Learned estimates of DFT results for possibly hypothetical materials (not first-principles results)

With ML-HSE06, we obtain for CdZn$_{5}$O$_{3}$S$_{3}$ in No. 26 an estimated band gap of 2.21 eV.
Calculations on GaNbMoO$_{7}$ in No. 146 with ML-HSE06 yield an estimated band gap of 4.24 eV.
With ML-HSE06, we obtain for CaIn$_{2}$AsP in No. 1 an estimated band gap of 1.06 eV.
Calculations on RuS$_{2}$ in No. 205 with ML-HSE06 yield an estimated band gap of 1.67 eV.